CdAlSbSe (space group R3m), interstitial H, in the growth that favours it most; ML-r2SCAN+rVV10 with HSE06 band edges (remark: further charges may be stable); formation energy with the Fermi level at midgap: 1.70 eV
Sr2V2O7 (space group C2/m), substitutional niobium impurity at the vanadium site (Nb(V)), in the growth that favours it most; ML-r2SCAN with HSE06 band edges (remark: further charges may be stable); formation energy with the Fermi level at midgap: 1.14 eV
LiLa3SiS7 (space group P63), substitutional arsenic impurity at the sulfur site (As(S)); an ML model of the study of a defect (r2SCAN, against HSE06's band edges) (remark: further charges may be stable); defect formation energy at mid-gap under the most favorable growth conditions: 1.00 eV
Al2SbAs (space group P-4m2), La on Al's site, in the growth that favours it most; ML-r2SCAN+rVV10 with HSE06 band edges (remark: further charges may be stable); formation energy with the Fermi level at midgap: 2.38 eV
Ga3AlSb4 (space group P-43m), substitutional carbon impurity at the antimony site (C(Sb)), in the growth that favours it most; ML-r2SCAN+rVV10 with HSE06 band edges (remark: further charges may be stable); formation energy with the Fermi level at midgap: 2.03 eV
Li2TiO3 (space group Cmc21), interstitial O, in the growth that favours it most; ML-r2SCAN with HSE06 band edges (remark: further charges may be stable); formation energy with the Fermi level at midgap: 2.15 eV
WMoO6 (space group Amm2), Ta on Mo's site; an ML model of the study of a defect (r2SCAN, against HSE06's band edges) (remark: further charges may be stable); defect formation energy at mid-gap under the most favorable growth conditions: 1.59 eV
HgCdS2 (space group Pmn21), As on S's site, in the growth that favours it most; ML-r2SCAN+rVV10 with HSE06 band edges (remark: further charges may be stable); formation energy with the Fermi level at midgap: 1.31 eV
CaLaAlO4 (space group Cmcm), lanthanum vacancy defect (Vac(La)), in the growth that favours it most; ML-r2SCAN with HSE06 band edges (remark: further charges may be stable); formation energy with the Fermi level at midgap: 1.13 eV
C12H10Cd2N16 (space group P-1), cadmium vacancy defect (Vac(Cd)), in the growth that favours it most; ML-r2SCAN+rVV10 with HSE06 band edges (remark: further charges may be stable); formation energy with the Fermi level at midgap: 2.46 eV
HgZn4Te4Se (space group Imm2), substitutional fluorine impurity at the tellurium site (F(Te)), in the growth that favours it most; ML-r2SCAN+rVV10 with HSE06 band edges (remark: further charges may be stable); formation energy with the Fermi level at midgap: 1.55 eV
Li5Mn6O12 (space group P1), oxygen self-interstitial (O(i)), in the growth that favours it most; ML-r2SCAN with HSE06 band edges (remark: further charges may be stable); formation energy with the Fermi level at midgap: 2.10 eV
SrMg3TiN4 (space group I41/a), substitutional cobalt impurity at the strontium site (Co(Sr)), in the growth that favours it most; ML-r2SCAN with HSE06 band edges (remark: further charges may be stable); formation energy with the Fermi level at midgap: 2.48 eV
NaCl·2H2O (space group P21/c), substitutional fluorine impurity at the oxygen site (F(O)), in the growth that favours it most; ML-r2SCAN+rVV10 with HSE06 band edges (remark: further charges may be stable); formation energy with the Fermi level at midgap: 2.14 eV
Ba3TiZn6Si6O23 (space group P-1), Ge on O's site, in the growth that favours it most; ML-r2SCAN with HSE06 band edges (remark: further charges may be stable); formation energy with the Fermi level at midgap: 3.32 eV
LiAgSiS3 (space group C2221), substitutional nitrogen impurity at the sulfur site (N(S)); an ML model of the study of a defect (r2SCAN+rVV10, against HSE06's band edges, with one trapped carrier's self-interaction removed) (remark: further charges may be stable); defect formation energy at mid-gap under the most favorable growth conditions: 1.77 eV
Ca3Al2P4 (space group Pmm2), P vacancy, in the growth that favours it most; ML-r2SCAN with HSE06 band edges (remark: further charges may be stable); formation energy with the Fermi level at midgap: 0.88 eV
Zn2SnSiP4 (space group I-4), substitutional lithium impurity at the zinc site (Li(Zn)), in the growth that favours it most; ML-r2SCAN with HSE06 band edges (remark: further charges may be stable); formation energy with the Fermi level at midgap: 0.30 eV
Zn4Cd3SnS16 (space group P4/mnc), zinc antisite on the cadmium site (Zn(Cd)), in the growth that favours it most; ML-r2SCAN+rVV10 with HSE06 band edges (remark: further charges may be stable); formation energy with the Fermi level at midgap: 0.04 eV
Ca2GaSbN4 (space group Pmn21), Ca vacancy, in the growth that favours it most; ML-r2SCAN with HSE06 band edges (remark: further charges may be stable); formation energy with the Fermi level at midgap: 3.63 eV
Te2SO7 (space group Pmn21), substitutional carbon impurity at the oxygen site (C(O)), in the growth that favours it most; ML-r2SCAN+rVV10 with HSE06 band edges (remark: further charges may be stable); formation energy with the Fermi level at midgap: 4.30 eV
K2Th2Se5 (space group Cmcm), selenium vacancy defect (Vac(Se)), in the growth that favours it most; ML-r2SCAN+rVV10 with HSE06 band edges (remark: further charges may be stable); formation energy with the Fermi level at midgap: 0.37 eV
InGa3N4 (space group Cm), substitutional vanadium impurity at the gallium site; an ML model of the study of a defect (r2SCAN, against HSE06's band edges) (remark: further charges may be stable); defect formation energy at mid-gap under the most favorable growth conditions: 0.13 eV
HgIn2Te2Se2 (space group P1), mercury vacancy defect (Vac(Hg)), in the growth that favours it most; ML-r2SCAN+rVV10 with HSE06 band edges (remark: further charges may be stable); formation energy with the Fermi level at midgap: 1.28 eV